{"compound": "Ba3Co2O8", "space_group": "R-3m", "method": "ML-r²SCAN+U", "stiffness coefficient c44 [GPa]": 31.0}
{"compound": "NaCl-type terbium monosulfide", "method": "ML-r²SCAN+rVV10", "stiffness coefficient c44 [GPa]": 24.0}
{"compound": "tetragonal Y₂MgIr₄Ga", "space_group": "P4/mmm", "method": "ML-DFT-r2SCAN", "stiffness coefficient c44 [GPa]": 64.0}
{"compound": "orthorhombic LaTa₂Rh₃", "space_group": "Cmmm", "method": "ML-DFT-r2SCAN", "stiffness coefficient c44 [GPa]": 45.4}
{"compound": "orthorhombic Sc₅Mo₂Ge₇", "space_group": "Cmmm", "method": "ML-DFT-r2SCAN", "stiffness coefficient c44 [GPa]": 70.4}
{"compound": "orthorhombic Cs₂Se₅", "space_group": "P2₁2₁2₁", "method": "ML-r²SCAN+rVV10", "stiffness coefficient c44 [GPa]": 6.0}
{"compound": "Ca2Ir4CuSn3", "space_group": "P-4m2", "method": "ML-DFT-r2SCAN", "stiffness coefficient c44 [GPa]": 28.0}
{"compound": "orthorhombic Pd₅Au₆Sn", "space_group": "Immm", "method": "ML-DFT-r2SCAN", "stiffness coefficient c44 [GPa]": 47.5}
{"compound": "Zr2Ni2Pd2InCu", "space_group": "P-4m2", "method": "ML-DFT-r2SCAN", "stiffness coefficient c44 [GPa]": 57.0}
{"compound": "monoclinic TlFeBiP₂O₈(OH)", "space_group": "P2₁/c", "method": "ML-r²SCAN+U", "stiffness coefficient c44 [GPa]": 34.5}
{"compound": "orthorhombic Sr₄ScSe₅", "space_group": "Cmce", "method": "ML-r²SCAN+rVV10", "stiffness coefficient c44 [GPa]": 27.8}
{"compound": "orthorhombic Ni₈AgTePO", "space_group": "Pmn2₁", "method": "ML-DFT-r2SCAN", "stiffness coefficient c44 [GPa]": 43.5}
{"compound": "tetragonal KAgLaNbO₅", "space_group": "P4/nmm", "method": "ML-DFT-r2SCAN", "stiffness coefficient c44 [GPa]": 19.2}
{"compound": "monoclinic YS₂ (yttrium disulfide)", "space_group": "C2/m", "method": "ML-r²SCAN+rVV10", "stiffness coefficient c44 [GPa]": 35.0}
{"compound": "NaSnAs", "space_group": "P63mc", "method": "ML-r²SCAN+rVV10", "stiffness coefficient c44 [GPa]": 15.4}
{"compound": "Sr2BaAs2", "space_group": "P-3m1", "method": "ML-r²SCAN+rVV10", "stiffness coefficient c44 [GPa]": 19.1}
{"compound": "monoclinic CsLa₂Sc₃Sn₂O₁₀", "space_group": "C2/c", "method": "ML-r²SCAN+rVV10", "stiffness coefficient c44 [GPa]": 31.4}
{"compound": "Ti5Al2N11", "space_group": "P4/mmm", "method": "ML-DFT-r2SCAN", "stiffness coefficient c44 [GPa]": 69.1}
{"compound": "trigonal In₄Co₅Pd₆Pt₇", "space_group": "P3̄1m", "method": "ML-DFT-r2SCAN", "stiffness coefficient c44 [GPa]": 59.3}
{"compound": "trigonal LaAlSeO₆", "space_group": "P3̄1c", "method": "ML-r²SCAN+U", "stiffness coefficient c44 [GPa]": 73.4}
{"compound": "hexagonal EuMo(PO₄)₂", "space_group": "P6̄2c", "method": "ML-r²SCAN+U", "stiffness coefficient c44 [GPa]": 40.7}
{"compound": "monoclinic Mo₂FeAuO₆", "space_group": "C2/m", "method": "ML-r²SCAN+U", "stiffness coefficient c44 [GPa]": 25.8}
{"compound": "tetragonal Ca₂IrCuN", "space_group": "P4/mmm", "method": "ML-r²SCAN+rVV10", "stiffness coefficient c44 [GPa]": 34.9}
{"compound": "tetragonal Cs₃Ca₂Cl₇", "space_group": "I4/mmm", "method": "ML-r²SCAN+rVV10", "stiffness coefficient c44 [GPa]": 6.6}
{"compound": "orthorhombic CaAlSn₃", "space_group": "Cmcm", "method": "ML-DFT-r2SCAN", "stiffness coefficient c44 [GPa]": 14.5}
{"compound": "trigonal La₂Y₂O₅(O₂)", "space_group": "P3̄m1", "method": "ML-DFT-r2SCAN", "stiffness coefficient c44 [GPa]": 51.6}
{"compound": "monoclinic Tb₇AlBr₁₂", "space_group": "P2", "method": "ML-r²SCAN+rVV10", "stiffness coefficient c44 [GPa]": 14.1}
{"compound": "rhombohedral Ti₄HfZr₃N₈", "space_group": "R3̄m", "method": "ML-DFT-r2SCAN", "stiffness coefficient c44 [GPa]": 189.3}
{"compound": "hexagonal Th₂ZrAlNi₄", "space_group": "P6̄m2", "method": "ML-DFT-r2SCAN", "stiffness coefficient c44 [GPa]": 29.4}
{"compound": "rhombohedral Ba₂Ag₄O₃", "space_group": "R3̄m", "method": "ML-DFT-r2SCAN", "stiffness coefficient c44 [GPa]": 15.5}
{"compound": "tetragonal MnNi₃Si₈", "space_group": "P4₂nm", "method": "ML-DFT-r2SCAN", "stiffness coefficient c44 [GPa]": 101.8}
{"compound": "orthorhombic TlSrAsO₄", "space_group": "P2₁2₁2₁", "method": "ML-DFT-r2SCAN", "stiffness coefficient c44 [GPa]": 26.2}